Rough figures, taken from calculations and perturbed at random

formula  symmetry  system  functional  remark  result
GaAs (gallium arsenide)  -  Si(Ga)–S(As) center  approximate HSE06  -  binding energy Eb (energy cost of separating the pair) for (S(As)-Si(Ga)) (q = +1) from S(As) (q = +1) + Si(Ga) (q = +1) + e⁻ 0 eV
GaN (gallium nitride)  -  Li(Ga)–F(N) center  approximate HSE06  -  binding energy Eb (energy cost of separating the pair) for (F(N)-Li(Ga)) (q = +1) from F(N) (q = +2) + Li(Ga) (q = -1) 2.3 eV
zinc-blende boron nitride  -  Mg(B)–Mg(B) center  approximate HSE06  -  binding energy Eb (energy cost of separating the pair) for (Mg(B)-Mg(B)) (q = 0) from Mg(B) (q = 0) + Mg(B) (q = 0) 0.64 eV
CdTe (cadmium telluride)  -  Hᵢ–V(Te) center  approximate HSE06  -  binding energy Eb (energy cost of separating the pair) for (V(Te)-Hᵢ) (q = -1) from V(Te) (q = 0) + Hᵢ (q = -1) 1.38 eV
ordered Hf₀.₅Zr₀.₅O₂  #7  Y(Zr)–Ga(Hf) center, an ordered alloy  approximate HSE06  the host may rearrange around Ga_Hf–Y_Zr(+1); the host may rearrange around Ga_Hf(+1)  binding energy Eb (energy cost of separating the pair) for (Ga(Hf)-Y(Zr)) (q = +1) from Ga(Hf) (q = +1) + Y(Zr) (q = 0) 1.36 eV
HfO2  Pca21  N on O's site next to Ta on Hf's site  approximate HSE06  some electrons of N_O–Ta_Hf(-6) may be the host's own; N_O–Ta_Hf(-6) may not be converged; some electrons of Ta_Hf(-5) may be the host's own; Ta_Hf(-5) may not be converged  binding energy Eb (energy cost of separating the pair) for (N(O)-Ta(Hf)) (q = -6) from N(O) (q = -1) + Ta(Hf) (q = -5) -0.45 eV
zinc-blende SiGe  F-43m  Sn on Ge's site next to interstitial F, an ordered alloy  approximate HSE06  Sn_Ge–F_i(0) may not be converged; Sn_Ge(0) can rearrange into a lower defect; F_i can rearrange into a lower defect  binding energy Eb (energy cost of separating the pair) for neutral defects 0.28 eV
Si (silicon)  -  Oᵢ–V(Si) center  approximate HSE06  -  binding energy Eb (energy cost of separating the pair) for (V(Si)-Oᵢ) (q = -1) from V(Si) (q = -1) + Oᵢ (q = 0) 1.46 eV